Estimates, from a fitted model

# ML-estimated polycrystalline bulk modulus [GPa]; ML-estimated enthalpy of formation ΔH_f [eV/atom]
Mo3TeI (R3m): 56 -0.15
cubic EuIn (No. 221): 33.7 -0.58
ZnCuAsF: 80 -0.99
monoclinic Ca<sub>2</sub>BGeN (No. 11): 72 -0.88
CsGdO<sub>2</sub>: 76 -2.91
Mg<sub>0.975</sub>Al<sub>0.101</sub>Ga<sub>0.001</sub>Ge<sub>0.922</sub>O<sub>2.974</sub>: 162 -2.56
La<sub>1.4</sub>Sc<sub>0.6</sub>S<sub>3</sub>: 76 -2.40
CdAs<sub>2</sub>O<sub>4</sub>: 41.2 -1.39